Machine-learning estimates, not calculations

Compound; Space group; System; Method; Result
polar orthorhombic HfO2; Pca21; Cd on Hf's site next to Sc on Hf's site; ML-estimated HSE06; energy lowering upon pairing, Cd_Hf(0) + Sc_Hf(-1) → Cd_Hf–Sc_Hf(-1) 0.5 eV
α-Al2O3; -; substitutional As on the O site immediately neighbouring C on the O sublattice; surrogate HSE06; binding energy of the -1 complex 2.15 eV
rock-salt MgO; -; first-neighbour pair formed by C at a site normally held by Mg and Al occupying one Mg site; ML-estimated HSE06; complex binding energy, Al_Mg(+1) + C_Mg(-1) → Al_Mg–C_Mg(0) 0.94 eV
diamond cubic Si; Fd-3m; nearest-neighbour pair of Nb substituting for Si and Ag on the Si sublattice; surrogate HSE06; binding energy (positive if they attract) (Fermi level at the valence band's top) 0.69 eV
hexagonal La2O3; P-3m1; complex of lithium substituting for lanthanum and the lanthanum vacancy; estimated HSE06; binding energy associated with Li_La(0) + v_La(-1) → Li_La–v_La(-1) 1.19 eV
β-Ga2O3; -; Li_Ga-Mo_Ga complex; surrogate HSE06; fixed-charge binding energy for Li_Ga(-1) + Mo_Ga(+3) → Li_Ga–Mo_Ga(+2) 1.66 eV
zinc-blende GaAs; -; S at a site normally held by As next to I on the As sublattice; ML-predicted HSE06; binding energy evaluated at the conduction band's bottom 0.19 eV
bulk hexagonal BN; -; complex of a Ga_N substitution and Mn substituting for B; surrogate HSE06; fixed-charge binding energy (q = 0) 2.83 eV
α-quartz SiO2; -; C in place of one O atom next to a Si vacancy; ML-estimated HSE06; charge-conserving binding energy for C_O(+1) + v_Si(0) → C_O–v_Si(+1) 8.92 eV
3C-GaP; -; complex of Cd occupying one Ga site and an interstitial Cu atom at nearest-neighbour separation; surrogate HSE06; binding energy in the neutral charge state 2.67 eV
bulk 2H-WSe2; -; cadmium replacing a tungsten atom beside calcium in place of one tungsten atom; ML-estimated HSE06; stabilization energy of the pair in Ca_W(-2) + Cd_W(-1) → Ca_W–Cd_W(-3) 0.04 eV
wurtzite GaN; -; O on N's site next to Te on N's site; surrogate HSE06; stabilization energy of the pair in O_N(+1) + Te_N(+1) → O_N–Te_N(+2) -0.26 eV
4H-SiC; -; P on Si's site next to Te on Si's site; surrogate HSE06; neutral binding energy 0.4 eV
wurtzite AlN; -; Fe on Al's site next to P on Al's site; estimated HSE06; binding energy (positive if they attract) (Fe_Al(-1) + P_Al(+2) → Fe_Al–P_Al(+1)) 1.35 eV
2H-MoS2; -; nearest-neighbor pair of Sb in place of one Mo atom and a Na_Mo substitution; ML-HSE06; stabilization energy of the pair in Na_Mo(-2) + Sb_Mo(-1) → Na_Mo–Sb_Mo(-3) -0.44 eV
HfZrO4; Pc; Re in place of one Zr atom paired with a V_Zr vacancy, an ordered alloy; estimated HSE06; binding energy (positive if they attract) (Re_Zr(+2) + v_Zr(-4) → Re_Zr–v_Zr(-2)) 1.68 eV
zinc-blende ZnTe; -; Cu on Zn's site next to O on Te's site; ML-HSE06; binding energy (positive if they attract) (Cu_Zn(-1) + O_Te(0) → Cu_Zn–O_Te(-1)) 0.19 eV
monoclinic ZrO2; -; Ga on Zr's site next to W on Zr's site; ML-estimated HSE06; binding energy of the 0 complex 0.42 eV
tungstenite (WS2); P63/mmc; iodine at a sulfur site next to a W_i interstitial; ML-estimated HSE06; pair binding energy at total charge +1 -0.05 eV
bixbyite Y2O3; -; Hf at a site normally held by Y directly beside substitutional Na on the Y site; ML-estimated HSE06; neutral-state association energy 4.7 eV
rutile TiO2; -; nearest-neighbor pair of zirconium in place of one titanium atom and sulfur replacing an oxygen atom; surrogate HSE06; neutral complex dissociation energy -0.19 eV
zinc-blende SiGe; F-43m; single N atom replacing Si and the Pt_Ge substitutional defect on neighbouring sites, an ordered alloy; estimated HSE06; binding energy of the complex formed via N_Si(+1) + Pt_Ge(0) → N_Si–Pt_Ge(+1) 0.95 eV
sinoite (Si2N2O); -; single N vacancy adjacent to Ta substituting for Si; ML-estimated HSE06; binding energy when E_F lies at the valence band's top -0.72 eV
alpha-quartz GeO2; P3121, trigonal; Ag atom occupying a Ge lattice site neighboring interstitial vanadium; estimated DFT-HSE06; pairing energy (isolated defects minus complex) for (Ag_{Ge}–vanadium_{i})⁻ from Ag_{Ge}²⁻ + vanadium_{i}⁺ 3.76 eV
rhombohedral LaAlO3; -; Re occupying one Al site adjacent to a single Zn atom replacing La; surrogate HSE06; binding energy associated with Re_Al(+1) + Zn_La(-1) → Re_Al–Zn_La(0) 0.59 eV
wurtzite ZnO; P63mc; extra, interstitial K atom beside interstitial H; ML-estimated HSE06; binding energy (attraction positive) for H_i(+1) + K_i(+1) → H_i–K_i(+2) -0.33 eV
beta-Si3N4; P63/m; potassium substituting for silicon paired with oxygen on the nitrogen site; surrogate HSE06; Fermi-level-dependent binding energy at mid-gap 3.88 eV
bixbyite In2O3; -; F on O's site next to interstitial Co; ML-HSE06; binding energy for F_O(+1) + Co_i(+1) → F_O–Co_i(+2) -0.33 eV